Machine-learning estimates, not calculations

Compound & Method & Remark & Work of separation [J/m²] \\
\hline
Sc(0001)/LiTaO3(11−20) interface & surrogate r2SCAN+rVV10 & this method failed a lab check: a work of adhesion's change between two substrates & 2.61 \\
Fm-3m Cu(100) on Fm-3m Cs2ZrCl6(110) & surrogate r2SCAN+rVV10 & this method failed a lab check: work of separation & 0.34 \\
Sr(001)/CaWO4(112) interface & surrogate r2SCAN+rVV10 & this method failed a lab check: a work of adhesion's change between two substrates & 0.87 \\
AuSn4(110) (Ccce)/NaScO2(10-14) (R-3m) interface & surrogate r2SCAN+rVV10 & this method failed a lab check: work of separation & 0.5 \\
GdSb(100) (Fm-3m)/IrGe4(10-11) (P3_121) interface & surrogate r2SCAN+rVV10 & - & 1.55 \\
Pbcn FeAl3Si2(110) on R-3m RbYS2(10-14) & surrogate r2SCAN+rVV10 & this method failed a lab check: work of separation & 0.83 \\
Ce(111)/tetragonal zirconia-type ZrO2(001) interface & surrogate r2SCAN+rVV10 & this method failed a lab check: a work of adhesion's change between two substrates & 1.96 \\
Pm-3m NiAl(110) on Fd-3m Ge(111) & surrogate r2SCAN+rVV10 & this method failed a lab check: work of separation & 2 \\